Estimated by a model fitted to DFT

CoPt(101) [P4/mmm]/PtSb(10-10) [P63/mmc]; surrogate r²SCAN+rVV10; work of separation 1.94 J m-2
Pm-3m TiTc(110) on Fm-3m LaN(100); surrogate r²SCAN+rVV10 (remark: this method failed a lab check: work of separation); work of separation 2.06 J m-2
Rh(001) bonded to Si-terminated Ti3SiC2(0001); surrogate r²SCAN+rVV10 (remark: this method has passed no lab check, and failed one on pairs that react); work of separation 6.09 J m-2
SrRuO3(010) [Pnma]/HoHg(100) [Pm-3m]; surrogate r²SCAN+rVV10; work of separation 5.08 J m-2
PtCoO2(01-12) [R-3m]/CuAl2(110) [I4/mcm]; surrogate r²SCAN+rVV10; work of separation 2.87 J m-2
Ba(110) bonded to TaN-terminated ε-TaN-structured TaN(11−21); surrogate r²SCAN+rVV10 (remark: this method has passed no lab check, and failed one on pairs that react); work of separation 1.98 J m-2
MoO2(100) [P42/mnm]/SrMg2Bi2(10-11) [P-3m1]; surrogate r²SCAN+rVV10 (remark: this method failed a lab check: work of separation); work of separation 1.07 J m-2
ScNi2(110) [Fd-3m]/LiPd(10-10) [P-6m2]; surrogate r²SCAN+rVV10; work of separation 3.73 J m-2
I-42d CdSnP2(100) on Fm-3m PbS(100); surrogate r²SCAN+rVV10; work of separation 0.4 J m-2
TbAs(100) [Fm-3m]/Pt(111) [Fm-3m]; surrogate r²SCAN+rVV10; work of separation 2.89 J m-2
LaH2(111) [Fm-3m]/Ru(0001) [P63/mmc]; surrogate r²SCAN+rVV10; work of separation 2.97 J m-2
Fe(110) bonded to Sr-terminated SrHfO3(101); surrogate r²SCAN+rVV10 (remark: this method failed a lab check: a work of adhesion's change between two substrates); work of separation 1.19 J m-2
Cmcm ScSi(001) on Pnma BaCu2S2(100); surrogate r²SCAN+rVV10 (remark: this method failed a lab check: work of separation); work of separation 2.71 J m-2
TmAu(111) [Pm-3m]/Bi2Te3(0001) [R-3m]; surrogate r²SCAN+rVV10 (remark: this method failed a lab check: work of separation); work of separation 1.85 J m-2
AlAs(110) [F-43m]/Na2Te(110) [Fm-3m]; surrogate r²SCAN+rVV10; work of separation 0.54 J m-2
PtIn2(111) [Fm-3m]/Cu3Au(111) [Pm-3m]; surrogate r²SCAN+rVV10; work of separation 2.03 J m-2